ML-DFT-r2SCAN gives AgCrTa6(01-18) surface [R-3m] a F adsorption energy (r2SCAN) of -2.31 eV.

ML-DFT-r2SCAN predicts that Cd3Pd4Y [Pmma] has a free-carrier plasma frequency of 4.56 eV.

ML-DFT-r2SCAN predicts that neutral V_Al in Al6Ru [Cmcm] (aluminum-rich environment) has a formation energy of 0.64 eV.

ML-DFT-r2SCAN gives MgS3Zn2 [Fdd2] a predicted band gap of 3.13 eV.

ML-DFT-r2SCAN gives CrGaMg2S4 [P-1] an effective mass of a hole (m*h) of 1.11 m_e.

ML-r²SCAN and r²SCAN+rVV10 predicts that AlGa3Sb4 [P-43m] has an εs of 14.7.

ML-HSE06+SOC gives GaAs0.375Sb0.625/InAs0.375P0.625 on GaSb(001) (remark: this method failed a lab check) a VBO (GaAs0.375Sb0.625 − InAs0.375P0.625) of 0.62 eV.

ML-DFT-r2SCAN gives As2C3SrZr4(10-17) surface [R-3m] a vacuum work function of 3.42 eV.

ML-DFT-r2SCAN predicts that Fe2Gd4O9(211) surface [Aem2] has an E_vac − E_VBM of 4.98 eV.

ML-r²SCANh gives HfTiHgN2O10 [Cm] (remark: without LO-TO splitting) a maximum zone-center phonon frequency (no LO-TO splitting) of 1394 1/cm.

ML-DFT-r2SCAN gives Mg11Pd4In9 [Cmmm] a heat of formation of -0.36 eV per atom.

ML-DFT-PBEsol gives NbVB2 [Amm2] a B0 of 284 GPa.

ML-DFT-r2SCAN predicts that Mg2PdPt3(11-23) surface [R-3m] has a vacuum work function of 4.53 eV.

ML-DFT-HSE06 gives Ga_P in AlBP2S2 [Pc] (remark: further charges may be stable) a trap level Et − Ev (-1/0) of 1.17 eV.

an ML model of a dielectric-dependent hybrid+SOC gives the KNbO3/La0.5Bi0.5GaO3 heterojunction, (001) orientation, at the in-plane lattice constant of KNbO3 (remark: this method failed a lab check) a CBO (La0.5Bi0.5GaO3 − KNbO3) of 1.73 eV.

an ML model of the study of adsorption in HSE06+D4 (starting from r²SCAN's structures) predicts that the (10-11) surface of La3InO6 [R3] has a H2O adsorption energy (HSE06+D4) of -1.10 eV.

an ML model of a dielectric-dependent hybrid+SOC predicts that the β-AlGaO3/β-In0.5Ga1.5O3 heterojunction, (001) orientation, at the in-plane lattice constant of β-Ga2O3 (remark: this method failed a lab check) has a CBO (β-In0.5Ga1.5O3 − β-AlGaO3) of -1.23 eV.

ML-DFT-r2SCAN predicts that AlAs3CdSn [Cc] has a heat of formation of -0.33 eV per atom.

ML-DFT-r2SCAN gives TaV8Zr3(11-20) surface [R3m] a specific surface energy of 2.23 J/m².

ML-r²SCAN+rVV10 predicts that the (001) surface of Tl2Te3 [C2/c] (from the bulk band edges) has an E_vac − E_VBM of 4.67 eV.

ML-DFT-r2SCAN gives AlPOx glass (Al:P = 73:27) (remark: a learned potential made the glass) an ε(0) of 6.50.

ML-r²SCAN with HSE06 band edges gives ZrB2 on top of Si(110), with Zr segregated at the interface (remark: this method failed a lab check) a barrier height ΦBn of 0.42 eV.

ML-r²SCAN+rVV10 gives PoRb2Se4(201) surface [P4/ncc] an E_vac − E_VBM of 4.42 eV.

ML-r²SCAN+rVV10 with HSE06 band edges gives cubic IrP3(100) covered by fcc Pb(111) (remark: this method failed a lab check) a barrier height ΦBn of 1.15 eV.

ML-r²SCAN+rVV10 predicts that Cu3Au(111) on Mo-ended MoB2(0001) (rhombohedral MoB2 structure) (remark: this method failed a lab check) has a work of separation of 3.90 J/m².

ML-r²SCAN and r²SCAN+rVV10 gives Al3I16Na4Pt2Re3Se4 [Fm-3m] an εs of 7.2.

ML-DFT-r2SCAN gives AgCo2S2(001) surface [I4/mmm] a vacuum work function of 3.97 eV.

an ML model of a dielectric-dependent hybrid+SOC predicts that the BaTiO3/BaSn0.5Ge0.5O3 heterojunction, (001) orientation, at the in-plane lattice constant of KTa0.25Nb0.75O3 (remark: this method failed a lab check) has a VBO (BaTiO3 − BaSn0.5Ge0.5O3) of 0.36 eV.

ML-RPBE predicts that InNiPt2(111) surface [P4/mmm] has a RPBE adsorption energy of N of 0.62 eV.

ML-DFT-r2SCAN predicts that Be6Ga5Al7Si6N24 [P1] has a predicted band gap of 4.88 eV.

ML-DFT-r2SCAN gives Sc2NCl3 [Ibam] a B0 of 33.2 GPa.

ML-DFT-r2SCAN predicts that Ti-Si-W-O-N glass (cation ratio Ti:Si:W = 42:30:28, N/(N+O) = 0.5) (remark: a learned potential made the glass) has an ε(0) of 19.0.